README: all listed values are machine-learned estimates of what the stated method would give and should not be cited as calculations or measurements. Some random noise has been added.

Note that the surrogate HSE06 neutral-pair binding energy (positive when the pair is more stable than its separate neutral parts) for S at a site normally held by As next to Cl occupying one As site in zinc-blende BAs is 0.55 eV.
The table lists the surrogate HSE06 complex binding energy (sum of the two neutral formation energies minus that of the neutral pair) for Mo substituting for Si and a vacancy left by a missing C atom in adjacent positions in the SiC (P63mc) lattice as about 3.2 eV.
Within surrogate HSE06, the neutral-pair binding energy (positive when the pair is more stable than its separate neutral parts) for Mo at an interstitial site and a single Fe atom replacing Ga in adjacent positions in the zinc-blende GaSb lattice comes to about 2.0 eV.
Property: pairing energy (isolated neutral defects minus neutral pair, positive if bound); system: fluorite CaF2 containing a vacancy on the F sublattice and vanadium at a site normally held by Ca as nearest neighbours; surrogate HSE06 value: 0.0 eV.
For one Zn atom adsorbed on the sheet immediately neighbouring the Cu_W substitutional defect in monolayer WSe2 (remark: all defects neutral), we find the surrogate HSE06 binding energy to be about 2.6 eV.
